Estimates, from a fitted model

Table. ML-estimated formation energy [eV/atom].
Eu3Rh is -0.37
Al2CoS4 is -1.15
Ga4Si3 is -0.03
AuI3 is -0.06
LaRh is -0.71
Cd3N2 is 0.25
GeCO3 is -1.41
As2O9Se2 (Pc) is -1.15
AlOI is -2.20
Ti2Sb is -0.58
Ru2O (P-31m) is -0.30
SrLiN is -0.60
ZnAu2 is -0.18
Nd4Se3Br4 is -2.18
Tl8SnSe6 is -0.39
LiLaF4 is -4.07
samarium disulfide is -1.99
NbAl1.23Cu0.77 is -0.41
bromine pentoxide is 0.03
BiS0.5Se0.5I is -0.38
GeS3Y4 is -2.01
CuSn4 is -0.04
BiH8O2F7 is -1.58
NaGa is -0.17